# Neural-network predictions (not simulated directly)

| compound | symmetry | system | functional | remark | ionization potential [eV] |
|---|---|---|---|---|---|
| RbAu(SeO4)2 | C2/m, no. 12 | (40-1) facet, from the bulk band edges | ML-HSE | - | 9.1 |
| NiV2O6 | Pbcn, no. 60 | (110) facet, from the bulk band edges | ML-HSE | - | 9.1 |
| TbGaO3 | R-3, no. 148 | (10-11) facet, from the bulk band edges | ML-r²SCAN | 4f levels left out | 6.9 |
| Ba2CoAs2 | Ibam, no. 72 | (110) facet, from the bulk band edges | ML-r²SCAN | - | 1.9 |
| C26H42N4 | P-1 | (011) surface, from the bulk band edges | ML-r²SCAN | - | 4.4 |
| Cs11VSbTe6 | I41/a, no. 88 | (001) facet, from the bulk band edges | ML-HSE | - | 2.5 |
| Ba2BiCoO5 | Ama2 | (010) surface, from the bulk band edges | ML-HSE | - | 4.8 |
| CaGeO3 | Pm-3m, no. 221 | (110) facet, from the bulk band edges | ML-HSE | - | 8.3 |